Neural-network predictions for materials that may not exist (not simulated directly):

We ran ML-r²SCAN+U and HSE06 on CrTlS3 (space group Pnma, #62) and found that its static dielectric constant ε0 is 19.6.

When Al5P3Se3 (space group Pmm2, #25) is calculated with ML-r²SCAN, the static dielectric constant ε0 is 8.9.